At the ML model of a dielectric-dependent hybrid with spin–orbit coupling level, a Sr0.5Pb0.5Ti0.75Ge0.25O3/LaSc0.75Al0.25O3 heterostructure (substrate: Sr0.5Ca0.5SnO3(001)) (remark: this method failed a lab check) shows a ΔEv (Sr0.5Pb0.5Ti0.75Ge0.25O3 relative to LaAl0.25Sc0.75O3) of 0.88 eV.